Surrogate-model predictions

estimated HSE gives Na on Hf's site next to W on Hf's site in HfZrO4 (space group Pc) (an ordered alloy) (remark: shallow levels aren't counted) a (-5/-6) CTL above the VBM of 5.39 eV.
estimated HSE predicts that P on Se's site next to interstitial Mn in 2H-WSe2 (space group P63/mmc) (remark: shallow levels aren't counted) has a (+1/0) CTL above the VBM of 1.21 eV.
ML-r²SCAN predicts that Ca migration by the interstitial mechanism in ZrSiO4 (space group I41/amd) (zircon-type, charge +2) has a migration barrier of 0.25 eV.
surrogate HSE predicts that antisite nitrogen on the boron sublattice neighboring an interstitial nickel atom (N_{B}–Ni_{i}) in hexagonal BN (remark: shallow levels aren't counted) has a (+1/0) CTL above the VBM of 2.06 eV.
surrogate HSE gives substitutional gallium neighboring an interstitial copper atom (Ga_{C}–Cu_{i}) in C (space group Fd-3m) (remark: shallow levels aren't counted) a (+1/0) CTL above the VBM of 0.31 eV.
ML-estimated HSE predicts that Se on Si's site next to a vacancy of C in 3C-SiC (space group F-43m) has a binding energy Eb for Se_{Si}^{+1} + v_{C}^{0} + e⁻ ⇌ (Se_{Si}–v_{C})^{0} (energy cost of separating the pair) of 3.2 eV.
estimated HSE gives sulfur substituting for nitrogen neighboring an interstitial lithium atom (S_{N}–Li_{i}) in 2H-AlN (remark: shallow levels aren't counted) a (+2/+1) CTL above the VBM of 4.53 eV.
surrogate HSE predicts that iron substituting for aluminum neighboring silicon substituting for aluminum (FeAl–SiAl) in alpha-Al2O3 (remark: shallow levels aren't counted) has a (+2/+1) CTL above the VBM of 0.69 eV.